{"compound": "In3Si3N9O22", "space_group": "Pbcn", "method": "ML-r2SCAN with spin–orbit coupling", "conduction band spin-splitting energy [meV]": 0.0}
{"compound": "C15H17NO2Se", "space_group": "P-1", "method": "ML-r2SCAN with spin–orbit coupling", "conduction band spin-splitting energy [meV]": 0.0}
{"compound": "Ni2Sn4I3O3F3", "space_group": "Cmme", "method": "ML-r2SCAN with spin–orbit coupling", "conduction band spin-splitting energy [meV]": 0.0}
{"compound": "Th2TiN4", "space_group": "Pba2", "method": "ML-r2SCAN with spin–orbit coupling", "conduction band spin-splitting energy [meV]": 0.0}
{"compound": "Tb2CuB8O16", "space_group": "P-3m1", "method": "ML-r2SCAN with spin–orbit coupling", "conduction band spin-splitting energy [meV]": 0.0}
{"compound": "K2TlYO4", "space_group": "P2/m", "method": "ML-r2SCAN with spin–orbit coupling", "conduction band spin-splitting energy [meV]": 0.0}
{"compound": "LiZrF5", "space_group": "Immm", "method": "ML-r2SCAN with spin–orbit coupling", "conduction band spin-splitting energy [meV]": 0.0}
{"compound": "Y2TiO5", "space_group": "Cmc2_1", "method": "ML-r2SCAN with spin–orbit coupling", "conduction band spin-splitting energy [meV]": 0.2}
{"compound": "Ti2SrO4", "space_group": "I41/a", "method": "ML-r2SCAN with spin–orbit coupling", "conduction band spin-splitting energy [meV]": 0.0}
{"compound": "C14H20FNOS", "space_group": "P2_1", "method": "ML-r2SCAN with spin–orbit coupling", "conduction band spin-splitting energy [meV]": 0.0}
{"compound": "BaAu2SnSe2S2", "space_group": "C2", "method": "ML-r2SCAN with spin–orbit coupling", "conduction band spin-splitting energy [meV]": 5.4}
{"compound": "Cr3As2P4", "space_group": "P-6m2", "method": "ML-r2SCAN with spin–orbit coupling", "conduction band spin-splitting energy [meV]": 0.4}